Formula & Symmetry & System & Functional & Vacuum work function [eV] \\
\hline
Hf$_{2}$Ta$_{6}$Sb$_{9}$Ir$_{4}$Os$_{3}$ & P6$_{3}$/mmc & (10$\bar{1}$0)-oriented surface & ML-DFT (PBEsol) & 4.47 \\
Ta$_{2}$NiIr & I4/mmm & (211)-oriented surface & ML-DFT (r2SCAN) & 4.37 \\
Nb$_{4}$Si$_{13}$W$_{5}$ & P4/nmm & (211)-oriented surface & ML-DFT (r2SCAN) & 4.51 \\
PtGaSi & F-43m & (110) surface & ML-DFT (r2SCAN) & 4.84 \\
RuIr$_{3}$ & P6$_{3}$/mmc & (10$\bar{1}$1)-oriented surface & ML-DFT (r2SCAN) & 5.11 \\
Tm2Ru2O7 & Fd-3m & (211) surface & ML-r2SCAN+rVV10 & 4.65 \\
YZnSn & P6$_{3}$/mmc & (10$\bar{1}$0)-oriented surface & ML-DFT (r2SCAN) & 3.57 \\
CoZn & Pm-3m & (111) surface & ML-DFT (r2SCAN) & 4.37 \\
ScZr$_{2}$O$_{2}$ & I4/mmm & (105)-oriented surface & ML-r2SCAN+rVV10 & 3.31 \\
Fe2TcSi & P42/mmc & (112) surface & ML-DFT (r2SCAN) & 4.45 \\
Sm2AlGe3 & Pnma & (012) surface & ML-DFT (r2SCAN) & 3.70 \\
Ag4ZnSe4 & I-42m & (103) surface & ML-DFT (r2SCAN) & 5.55 \\
Y2Pd2Zn3 & C2/m & (331) surface & ML-DFT (r2SCAN) & 3.63 \\
Hf5Zr2C3S5 & C2/m & (100) surface & ML-DFT (r2SCAN) & 4.13 \\
Ni13S2 & P-1 & (-112) surface & ML-DFT (r2SCAN) & 4.81 \\
Mg$_{5}$Ti$_{2}$Co$_{2}$Sb$_{6}$ & C2/m & (100)-oriented surface & ML-DFT (r2SCAN) & 3.98 \\